ML-r2SCAN+rVV10 gives amorphous (MgO)0.458(SiO2)0.425(La2O3)0.117 (remark: a learned potential made the glass) a formation energy relative to the pure elements of -3.2 eV/atom.
ML-r²SCAN gives the (0 0 1) surface plane of ThCr2Si2-type SmCo2Si2 an E_surf of 1.8 J/m^2.
ML-r2SCAN+rVV10 gives trigonal Pd3P2S8(0001) with an orthorhombic ZrTe5(010) overlayer (remark: this method failed a lab check) a work of separation per unit area of 0.1 J/m^2.
ML-HSE06 + SOC gives InAs0.3125P0.6875/Hg0.25Cd0.75S, coherently strained to (001)-oriented InP (remark: this method failed a lab check) a VBO (first layer relative to the second layer) of 0.8 eV.
ML-HSE06 on a learned potential's paths gives Co vacancy migration in CoInN2 [Pna21] (ion charge: 2, path: the easiest) a migration energy ΔEm of 1.6 eV.
ML-r²SCAN gives Cs2Sc2GeTe4Pb2 [C2/c] a hole mass of 0.7 m_0.
ML-r2SCAN+rVV10 gives amorphous Ga0.8Al0.2O1.286N0.143 (remark: a learned potential made the glass) a ρ of 4.9 g/cm3.
ML-r2SCAN with HSE06's shift predicts that amorphous As27In43Se30 (remark: a learned potential made the glass; this method failed a lab check) has a predicted optical band gap (Tauc) of 0.7 eV.
ML-HSE predicts that MnV(PO4)2F2 [P-1] has a predicted electronic band gap of 2.2 eV.
ML-r2SCAN with HSE06 band edges gives Ni_Sr in strontium metasilicate [C2/c] (in the growth that favours it most) (remark: further charges may be stable) a formation energy with the Fermi level at midgap of 1.7 eV.
ML-r2SCAN+rVV10 gives cubic SrS(100) with a hexagonal WN(10-10) overlayer (remark: this method failed a lab check) a work of separation per unit area of 0.6 J/m^2.
ML-HSE06 with spin-orbit coupling where it matters, averaged at 300 K, over all directions predicts that Ra3SnO4 [Fmm2] has a ⟨mh*⟩ (HSE06) of 0.7 m_0.
ML-r²SCAN predicts that Ti2Pt2InSb [I-42d] has a hole mass of 1.4 m_0.
ML-r²SCAN predicts that Ca3PbSeS3 [C2] has a predicted electronic band gap of 2.3 eV.
ML-r²SCAN predicts that CaAu2O4 [I41/a] has a r2SCAN electronic dielectric constant of 6.1.
ML-r2SCAN+rVV10 predicts that amorphous Ir97H3 (at.%, density 3.084 g/cm³) (remark: a learned potential made the glass) has a formation energy relative to the pure elements of 0.3 eV/atom.